Machine-learning estimates, not calculations

Compound  Functional  Remark  Result
tin(100)/calcium titanate (001) (orthorhombic perovskite structure)  estimated r²SCAN+rVV10  this method failed a lab check: a work of adhesion's change between two substrates  separation work 0.55 J m-2
BaPd(010) covered by palladium(111)  estimated r²SCAN+rVV10  -  ideal work of separation (W_sep) 2.2 J m-2
I-42d CaGeN2(110) on P21/m HfSe3(001)  estimated r²SCAN+rVV10  -  ideal work of separation (W_sep) 0.38 J m-2
zinc aluminum telluride (100) covered by monoclinic gallium oxide (100)  estimated r²SCAN+rVV10  -  ideal work of separation (W_sep) 0.2 J m-2
P-6m2 MoP(0001) on P63/mcm Zr5Al3C(10-10)  estimated r²SCAN+rVV10  -  ideal work of separation (W_sep) 4.36 J m-2
scandium(III) selenide (001) covered by zinc tin phosphide (110)  estimated r²SCAN+rVV10  -  ideal work of separation (W_sep) 1.18 J m-2
PdCoO₂(0001) covered by ScRh₃(111)  estimated r²SCAN+rVV10  -  ideal work of separation (W_sep) 4.96 J m-2
zirconium monotelluride (112̄0) covered by fcc cobalt(111)  estimated r²SCAN+rVV10  -  ideal work of separation (W_sep) 2.52 J m-2